Estimates for ideal, clean interfaces

surrogate r²SCAN+rVV10 run on InTe(100) on top of cubic CdSe(110) (remark: this method failed a lab check: work of separation) finished: interfacial work of separation = 0.4 J m-2
surrogate r²SCAN+rVV10 run on Fm-3m ScB12(110) on Pnma Sr3SiO(100) (remark: this method failed a lab check: work of separation) finished: interfacial work of separation = 1.9 J m-2
surrogate r²SCAN+rVV10 run on NaCl(110) on top of tetragonal BaTiO3(110) finished: interfacial work of separation = 0.9 J m-2
surrogate r²SCAN+rVV10 run on Zr(0001) on top of WSe2(0001) (remark: this method failed a lab check: work of separation) finished: interfacial work of separation = 1.9 J m-2